{"formula": "BeAg₂SiS₄", "sg": "I-4, tetragonal", "xc": "ML-r2SCANh", "static dielectric constant": 7.9}
{"formula": "P6₃/mmc MoSe₂(0001) grown on C2/m As₂Ge₃(001)", "xc": "ML-r2SCAN+rVV10 with HSE06 band edges", "valence offset (film less substrate) [eV]": -0.68}
{"formula": "Ba4SrO5", "sg": "R-3m", "xc": "ML-DFT (r2SCAN)", "hole mass [m_e]": 1.51}
{"formula": "a-Hf₂₄In₁₀Se₆₆", "xc": "ML-r2SCAN with HSE06's shift", "remark": "a learned potential made the glass; this method failed a lab check", "estimated Tauc gap [eV]": 2.03}
{"formula": "barium fluoride (BaF₂)", "sg": "Pnma, orthorhombic", "case": "barium-site potassium", "xc": "ML-r2SCAN with HSE06 band edges", "remark": "further charges may be stable", "transition level above valence band (0/-1) [eV]": 2.16}
{"formula": "Sn₅Ga(0 1 0)", "sg": "Cmmm, orthorhombic", "xc": "ML-DFT (r2SCAN)", "surface energy [J/m2]": 0.33}
{"formula": "Ti₂ZnBaO₆", "sg": "C2/c, monoclinic", "xc": "ML-DFT (r2SCAN)", "electronic permittivity by r2SCAN": 3.70}
{"formula": "Fm-3m MgO(100) on P63mc ZnO(0001)A", "xc": "ML-r2SCAN+rVV10 with HSE06 band edges", "valence offset (film less substrate) [eV]": -0.45}